# Surrogate-model predictions (not first-principles results)

Q: What does ML-PBE0 give for Ca3In2SiO11 (space group R3m)?
A: The total (electronic + ionic) dielectric constant is 10.7.

Q: What does ML-DFT-r2SCAN give for samarium oxysulfide (space group #164)?
A: The total (electronic + ionic) dielectric constant is 13.5.

Task: estimate the ML-DFT-r2SCAN result for IrPS (space group #61).
Answer: total (electronic + ionic) dielectric constant 16.1

Task: estimate the ML-r2SCANh result for K2MgGeS4 (space group I-42m).
Answer: total (electronic + ionic) dielectric constant 7.0

Q: What does ML-r2SCAN and r2SCAN+rVV10 give for PtGeSe$_4$ (space group #12)?
A: The total (electronic + ionic) dielectric constant is 18.2.

Task: estimate the ML-r2SCAN+U+rVV10 and HSE06 result for Rb$_3$VCl$_6$ (space group #15).
Answer: total (electronic + ionic) dielectric constant 5.64

Task: estimate the ML-DFT-r2SCAN result for Tl4Ag6Pt5Cl20 (space group Cmce).
Answer: total (electronic + ionic) dielectric constant 9.9

Task: estimate the ML-r2SCAN and r2SCAN+rVV10 result for Cs$_2$PdF$_4$ (space group #76).
Answer: total (electronic + ionic) dielectric constant 5.89

Task: estimate the ML-r2SCAN+U and HSE06 result for SrCoAsO$_6$ (space group #149).
Answer: total (electronic + ionic) dielectric constant 12.2

Q: What does ML-r2SCAN and r2SCAN+rVV10 give for Rb2MoO2S2 (space group P21/c)?
A: The total (electronic + ionic) dielectric constant is 5.89.

Task: estimate the ML-r2SCAN+U, with HSE06's ε∞ result for Sr$_4$ZnO$_5$ (space group #164).
Answer: total (electronic + ionic) dielectric constant 22.4

Q: What does ML-r2SCAN and r2SCAN+rVV10 give for CH5B9Br5Rb (space group P4/nmm)?
A: The total (electronic + ionic) dielectric constant is 4.02.

Task: estimate the ML-r2SCAN and HSE06 result for AgCuF$_5$ (space group #2).
Answer: total (electronic + ionic) dielectric constant 7.5

Q: What does ML-r2SCANh give for gadolinium zirconate (space group #227)?
A: The total (electronic + ionic) dielectric constant is 39.6.

Task: estimate the ML-r2SCAN and HSE06 result for Mg$_8$ZnN$_6$ (space group #193).
Answer: total (electronic + ionic) dielectric constant 12.7

Q: What does ML-r2SCAN+U+rVV10 and HSE06 give for MnWPdO$_6$ (space group #18)?
A: The total (electronic + ionic) dielectric constant is 19.5.

Q: What does ML-r2SCAN and r2SCAN+rVV10 give for InAsO$_3$ (space group #36)?
A: The total (electronic + ionic) dielectric constant is 10.5.

Q: What does ML-PBEsol+U give for Ca3SnO6 (space group Aea2)?
A: The total (electronic + ionic) dielectric constant is 12.4.

Task: estimate the ML-r2SCAN+U and HSE06 result for MnFe2GaO6 (space group P-1).
Answer: total (electronic + ionic) dielectric constant 16.1

Q: What does ML-r2SCAN and r2SCAN+rVV10 give for Rb5Al2Si3Te10 (space group I-42m)?
A: The total (electronic + ionic) dielectric constant is 8.0.

Task: estimate the ML-PBEsol+U result for Ba2Sr4Al6Ga3F36 (space group P-1).
Answer: total (electronic + ionic) dielectric constant 9.8

Q: What does ML-r2SCANh give for strontium disulfide (space group #139)?
A: The total (electronic + ionic) dielectric constant is 10.0.

Q: What does ML-r2SCAN and r2SCAN+rVV10 give for InGa$_2$Sb$_3$ (space group #9)?
A: The total (electronic + ionic) dielectric constant is 17.2.

Q: What does ML-DFT-r2SCAN give for NaCaIr3Au3F21 (space group P-4n2)?
A: The total (electronic + ionic) dielectric constant is 6.04.